Approximate values from a learned model for materials that may not exist (not simulated directly)

wurtzite-derived Zn3WN4, O substituting for N by ML-HSE06 (remark: further charges may be stable) -> transition level ε(0/-1) measured from the VBM 3.39 eV
WTeSe (R3m, no. 160), vacant W site by ML-r2SCAN+rVV10 with HSE06 band edges (remark: further charges may be stable) -> transition level ε(0/-1) measured from the VBM 0.56 eV
ScGa4N5 (R3m), Zn on Ga's site by ML-r2SCAN with HSE06 band edges (remark: further charges may be stable) -> transition level ε(0/-1) measured from the VBM 0.49 eV
clinobarylite (BaBe2Si2O7), N substituting for O by ML-r2SCAN with HSE06 band edges (remark: further charges may be stable) -> transition level ε(0/-1) measured from the VBM 2.75 eV